Surrogate-model predictions

1. wurtzite GaN, nearest-neighbor pair of a hydrogen interstitial and interstitial gallium: ML-estimated HSE06 binding energy (positive if they attract) (Ga_i(+1) + H_i(-1) → Ga_i–H_i(0)) 1.77 eV
2. zircon, ZrSiO4, substitutional La on the Zr site as a nearest neighbour of B occupying one Zr site: estimated HSE06 binding energy (positive if they attract) (B_Zr(+1) + La_Zr(-1) → B_Zr–La_Zr(0)) 1.49 eV
3. wurtzite AlN, C_i-Fe_i pair: estimated HSE06 (remark: shallow levels aren't counted) position of the +4/+3 level above the VBM 0.21 eV
4. zinc-blende GaAs, Nb on the Ga sublattice with Ba substituting for Ga as its nearest neighbour: ML-estimated HSE06 binding energy in the neutral charge state 0.84 eV
5. 3C-SiC, Be on C's site next to N on C's site: ML-estimated HSE06 binding energy in the neutral charge state 2.16 eV
6. ceria (CeO2) (Fm-3m), Ba on the Ce sublattice and one Si atom in place of a host Ce atom on neighbouring sites: ML-HSE06 binding energy with pair and constituents neutral 1.16 eV
7. B3 AlAs, Mg substituting for Al paired with Mg substituting for Al at nearest-neighbour distance: ML-estimated HSE06 (remark: shallow levels aren't counted) transition level above valence band (0/-1) 0.01 eV
8. θ-Al2O3, C_Al-Sc_Al pair: ML-HSE06 (remark: shallow levels aren't counted) ε(-1/-2) above the valence band maximum 6.06 eV
9. monoclinic HfO2 (P21/c), Re-on-Hf substitution paired with Si occupying one Hf site at nearest-neighbour distance: estimated HSE06 (remark: shallow levels aren't counted) transition level above valence band (-3/-4) 5.51 eV
10. crystalline InGaZnO4, with Ga and Zn ordered in rows, Li_Zn substitution beside a La_In substitution: ML-estimated HSE06 charge-neutral pair binding energy 0.16 eV
11. zinc-blende SiGe (F-43m), V_Si vacancy beside an Al_Si substitution, an ordered alloy: surrogate HSE06 (remark: shallow levels aren't counted) -2/-3 ionization level above the VBM 1.06 eV
12. HfZrO4 (Pc), 1NN complex of Al at a site normally held by Hf with As occupying one Zr site, an ordered alloy: ML-predicted HSE06 energy gain upon Al_Hf(-1) + As_Zr(+1) → Al_Hf–As_Zr(0) 0.53 eV
13. cuprite Cu2O, +3 state of Cr_i: ML-estimated r2SCAN migration barrier 0.77 eV
14. monoclinic Ga2O3, Ti on Ga's site next to interstitial Be: ML-estimated HSE06 (remark: shallow levels aren't counted) transition level above valence band (+3/+2) 2.74 eV
15. c-Si, O_Si substitution next to an O interstitial: ML-estimated HSE06 energy released by the reaction O_Si(0) + O_i(0) → O_Si–O_i(0) 1.31 eV
16. cubic CaF2, C_Ca-Te_F complex: ML-HSE06 fixed-charge binding energy (q = -3) 1.87 eV